Approximate values: calculated results with some random noise added.

Approximate r2SCAN predicts the Gibbs free energy of grain boundary segregation for Ba dissolved in Ta at 700 K to be -1.6 eV.
Property: valence-band edge of the bottom layer above that of the top layer; system: a vertical MgAl2Se4/WSi2N4 heterostructure of monolayers (remark: this method failed a lab check: barrier for holes); approximate r²SCAN+rVV10 with HSE06 band edges value: about -0.2 eV.
Going by approximate HSE06+SOC, the conduction-band edge of the second layer above that of the first layer for In0.25Al0.5Ga0.25As0.625P0.375/Al0.375Ga0.625As0.625P0.375 on GaAs(001) should be about 0.3 eV.
Property: Schottky barrier to the conduction band; system: the PtIn2 (110) (Fm-3m)/CdSe (110) (F-43m) contact (remark: this method failed a lab check: a barrier's change between two metals on one substrate); approximate r²SCAN+rVV10 with HSE06 band edges value: about 0.1 eV.
[approximate r²SCAN (VASP)] The average segregation energy per defect for Σ9(221) Co with B_i at GB site 1 is about -1.47 eV.
Approximate HSE06 metastable (0/+1) charge transition level above the VBM for an interstitial H atom in wurtzite BeO: about 6.59 eV.
Estimated impurity energy difference (In0.5Al0.5As bulk minus In0.5Ga0.5As bulk) for the Se-on-As substitutional defect at the interface of In0.5Al0.5As on (001)-oriented In0.5Ga0.5As (areal density 1.44 × 10¹⁴ cm⁻²) (approximate r2SCAN): 0.17 eV.
Approximate HSE06 predicts the E_bind for n-type limit, EF = Ec (positive if bound) for the Al–K complex (Al_Si–K_i) in quartz (SiO2) (P3221, #154) (remark: the host may rearrange around Al_Si–K_i(-2); some electrons of Al_Si–K_i(-2) may be the host's own; the host may rearrange around K_i(-1)) to be about -0.19 eV.
What does approximate HSE06 give for the E_bind for neutral defects (positive if bound) of the Al–La complex (Al_Ti–La_Sr) in tetragonal SrTiO3 (remark: sensitive to the host's soft mode; the perfect host can distort, which the reference lacks)? about 3.0 eV.
The value we adopt for the approximate HSE06 E_bind for neutral defects (positive if bound) of the Al–vacancy complex (Al_Si–Vac_O) in zircon-type ZrSiO4 is 3.4 eV.
Approximate r2SCAN | the F–Sr complex (F_O–Sr_Hf) in polar orthorhombic HfO2 (Pca21, #29) | E_bind for F_O^{-1} + Sr_Hf^{-2} ⇌ (F_O-Sr_Hf)^{-3} (positive if bound) | 0.46 eV
For the Au–Sn complex (Au_Si–Sn_Si) in Si, the E_bind for neutral defects (positive if bound) at the approximate HSE06 level of theory is 0.24 eV.
If approximate HSE06 is used for C on As's site next to Si on As's site in zinc-blende GaAs (F-43m), the resulting E_bind for p-type limit, EF = Ev (positive if bound) is -0.39 eV.
The approximate HSE06 number for the (0/+1) charge transition level below the CBM of the Si–Si complex (Si_Hf–Si_Hf) in monoclinic HfO2 is 4.67 eV.
With approximate HSE06, the E_bind for neutral defects (positive if bound) for Y on Ca's site next to interstitial F in CaF2 (Fm-3m) is about 8.11 eV.
